Values estimated by a neural network (not calculations):

compound; symmetry; method; remark; result
double perovskite OsPr2LiO6; -; ML-DFT-HSE06; 4f levels left out; estimated band gap E_g 2.5 eV
In0.5Ga0.5As0.5625P0.4375/AlSb on GaAs0.25Sb0.75(001); -; ML-HSE06 + SOC; this method failed a lab check; valence band offset of In0.5Ga0.5As0.5625P0.4375 with respect to AlSb -0.3 eV
tetragonal ZrScCP; P4/mmm, no. 123; ML-DFT-r2SCAN; -; bulk modulus B_0 157 GPa
amorphous Al63Zr21Y16 oxynitride with 22% N; -; ML-r²SCAN with HSE06's shift; "a learned potential made the glass; this method failed a lab check"; estimated Tauc bandgap E_g 4.2 eV